Estimates, from a fitted model

For each compound: ML-estimated volume per atom [Å³]; ML-estimated melting point [kelvin]; ML-estimated enthalpy of formation from the elements [eV per atom]; ML-estimated Debye temperature [K]
K4H3Se3O12F: 15.09 711 -1.44 274
Sr2.94Ba0.06MoO5Cl2: 18.53 1489 -2.81 280
SmH2B2: 9.92 1794 -0.54 548
V4Zn5Ni2H2O18: 11.02 1291 -1.95 455
Rb3Nb2AgS12 [P21/c]: 26.4 910 -0.89 193
Cs2MnSeO4F3: 19.00 810 -2.06 190
LiMgP0.8As0.2: 18.36 1600 -0.90 538
Ga5Fe0.12Co1.88: 14.77 1063 -0.27 397
AgLiHfSi6O15: 13.47 1428 -2.98 456
LiSrPO4: 12.35 1567 -3.06 479
K3Fe2.9Ti0.1V4H2O17: 13.48 1168 -2.11 400
BaP4Pd2: 19.73 1319 -0.72 273
Ba0.525Sr0.475Zr0.55Mo0.45O3 [Pm-3m]: 13.67 2289 -3.14 494
HgZnPb [P63mc]: 23.7 440 0.03 107
Dy2SiO4(CN2): 12.91 1734 -2.58 401
Cs1.7K0.3TiF6: 18.42 803 -3.46 213